Estimated by a model fitted to DFT

formula; space group; case; method; result
bixbyite In2O3; Ia-3, no. 206; complex formed by a chlorine-for-oxygen substitution and a tellurium-for-oxygen substitution; ML-estimated HSE; binding energy (positive if they attract) (Cl_O(+1) + Te_O(+2) → Cl_O–Te_O(+3)) -0.26 eV
baddeleyite-type HfO2; -; complex formed by a strontium-for-hafnium substitution and an interstitial beryllium atom; estimated HSE; binding energy (positive if they attract) (between neutral defects) 7.58 eV